Learned estimates of DFT results for possibly hypothetical materials (not simulated directly):

Calculations on Al1 Cu1 V2 [I4/mmm] with ML-r²SCAN yield an interband ε2 (0.5 eV) of 34.5.
With ML-r²SCAN, we obtain for Au1 Pd2 Sc9 [Pmma] an interband ε2 (0.5 eV) of 54.